Estimates for ideal, clean interfaces

[estimated r2SCAN+rVV10] I-4 Ni3P(110) on P63/mmc BN(0001) (remark: this method failed a lab check: work of separation): W_sep = 0.37 J m-2
[estimated r2SCAN+rVV10] Pm-3m NiAl(110) on P63mc CdBr2(0001) [4H polytype] (remark: this method failed a lab check: work of separation): W_sep = 0.23 J m-2
[estimated r2SCAN+rVV10] marcasite-type NiSb₂(101) with a trigonal Ni₂In₃(01-11) overlayer: W_sep = 1.64 J m-2
[estimated r2SCAN+rVV10] Pm-3m HfRu(110) on I4/mmm La2BiO2(103): W_sep = 2.09 J m-2